This document contains no calculations or measurements, only machine-learned estimates of what each named method would give. Some random noise has been added.

The entry for the zirconium interstitial at the Si(100) face beneath a layer of NiZn (remark: an idealized interface) records the estimated r²SCAN segregation energy as -2.7 eV.
Modelling a layer of Rh(111) on a substrate of O-terminated PtCoO2(0001) with 4.2e14 chlorine atoms per square centimetre sandwiched between them (remark: not checked against measurements) with estimated r²SCAN, one finds that the relaxed work of separation is 0.05 J/m^2.
For arsenic substituting for Ge at the interface that Ge(110) forms with Er3Si5 (remark: an idealized interface), estimated r²SCAN gives the segregation energy (best interface site versus semiconductor bulk, negative values favour pile-up) as -1.1 eV.
When a single gallium atom replacing Ge where Ag (fcc) meets Ge(111) (remark: an idealized interface) is treated with estimated r²SCAN, the segregation energy (energy change on moving the dopant from inside the semiconductor to its most stable interface site) is about -0.36 eV.
The short answer is that the estimated HSE06 association energy (positive if bound) for neutral pair from neutral constituents for the (Ti(Si) + Fe(i)) complex in Si (silicon) is 1.57 eV.
Based on estimated HSE06, the sequential binding energy (energy with which the preformed neutral cluster holds one further neutral interstitial) for the vanadium interstitial added to a vacancy decorated with two S on adjacent substitutional sites in diamond cubic Si (Fd$\bar{3}$m) is estimated at about 1.90 eV.
Next is N-terminated Ta2N(-12-11) covered first with carbon at an areal density of 10.8 nm^-2 and then with Ta(110) (remark: not checked against measurements), where estimated r²SCAN puts the work of separation at about 2.80 J/m^2.
Evaluating the relaxed work of separation (cost per unit area of detaching the film, with the impurity on the more favourable face) for the Cu(111)/Hf-terminated HfB2(0001) interface with 1/2 ML of chlorine (remark: not checked against measurements) with estimated r²SCAN gives about 0.1 J/m^2.
Turning to an overlayer of Cu(111) on Ti-terminated Ti2SC(0001) with 6.5 atoms of carbon per square nanometre at the buried interface (remark: not checked against measurements), the estimated r²SCAN relaxed work of separation amounts to about 2.88 J/m^2.
Our estimated r²SCAN estimate of the relaxed film-substrate work of separation for the Na(110)/C54-type TiSi2(001) interface after the addition of a sheet density of 1.0e15 manganese atoms per cm² (remark: not checked against measurements) is 1.3 J/m^2.
For the binding energy (positive if they attract) (between neutral defects) of the B(i)–C(i) center in alpha-quartz SiO2 (P3221, no. 154), estimated HSE06 yields about 3.5 eV.
For reference, the estimated r²SCAN interfacial dopant segregation energy for the Fe_i defect at the boundary between Si(100) and a film of Sc3Si5 (remark: an idealized interface) is -2.1 eV.
Result for PdCu3 on Si(111) with the gallium-on-Si substitution at the interface (remark: an idealized interface), estimated r²SCAN level, solute segregation energy (energy with the dopant at its preferred interface site less that with it in the semiconductor): -0.90 eV.
If estimated r²SCAN is used for tin on a host lattice site at the plane of contact between a-TaYO4 and Si(100) (remark: an idealized interface; a learned potential made the glass), the resulting segregation energy (dopant energy at the best interface site minus that inside the semiconductor) is about 0.1 eV.
Result for the interface between Zr(0001) and La2O3(0001) containing sulfur impurities at 2.8e14 cm⁻² (remark: not checked against measurements), estimated r²SCAN level, relaxed adhesion energy (work per area to split the interface, minimized over which surface keeps the impurity): 1.62 J/m^2.
For a nearest-neighbor Ge_Si–S_Si pair in silicon, the estimated HSE06 E_bind (neutral defects, positive if bound) is 0.6 eV.
